A fitted model's guesses for materials that may not exist

Formula & Space group & Method & Result \\
\hline
LaGa$_{2}$Sr & Cmcm, #63 & ML-r2SCAN meta-GGA & CIELAB lightness 76.1 \\
NbPt$_{2}$Sb & Pmmn, #59 & ML-r2SCAN meta-GGA & imaginary part of the interband dielectric function at 0.75 eV 40.3 \\
MgZnAg$_{4}$Pt$_{4}$ & Pm, #6 & ML-r2SCAN meta-GGA & solar absorptance of an opaque sample 33.1 % \\
Ti$_{10}$Al$_{6}$Cr$_{5}$Co$_{9}$Ir$_{8}$ & P$\bar{3}$m1, #164 & ML-r2SCAN meta-GGA & transverse contraction ratio 0.263 \\
Sc$_{3}$Zn$_{11}$ & Immm, #71 & ML-r2SCAN meta-GGA & average volume per atom 16.0 Å³/atom \\
Sc$_{2}$HfRbN$_{4}$ & P2/m, #10 & ML-r2SCAN meta-GGA & CIELAB lightness 50.0 \\
Si$_{2}$La$_{2}$Sb$_{4}$O$_{11}$ & Cmmm, #65 & ML-r2SCAN+U & second-order elastic constant C$_{13}$ 46 GPa \\
Sr$_{6}$Sn$_{2}$NH & Fm$\bar{3}$m, #225 & ML-r2SCAN meta-GGA & DOS effective mass m*$_{DOS}$ (holes) 0.57 mₑ \\
Si3As2O6 & C2/m & ML-r2SCAN+SOC & VB spin splitting 0.00 meV \\
Ca2Cu15Al2 & R-3m & ML-r2SCAN meta-GGA & crystallographic density D$_{x}$ 6.86 g/cm^3 \\
Ba$_{2}$SrUO$_{6}$(010) surface & P2$_{1}$/c, #14 & ML-r2SCAN meta-GGA & E$_{SS}$ − E$_{V}$ (filled surface states) 0.74 eV \\